Machine-learning estimates for materials that may not exist.

[ML-r2SCAN+rVV10] SnO monolayer supported on CuZn(110): unrelaxed work of adhesion = 0.91 J m⁻²
[ML-r2SCAN+rVV10] 2L-BaPTe₃ (remark: this method failed a lab check): W_sep = 0.284 J m⁻²
[ML-r2SCAN+rVV10 with HSE06 band edges] fcc Co(100) contact to orthorhombic SrZrO₃(001) (remark: this method failed a lab check): n-SBH = 1.32 eV
[ML-r2SCAN+rVV10] non-crystalline Ca-Ba-Nb-O (cation ratio Ca:Ba:Nb = 76:16:8) (remark: a learned potential made the glass): energy of formation ΔEf = -3.00 eV atom⁻¹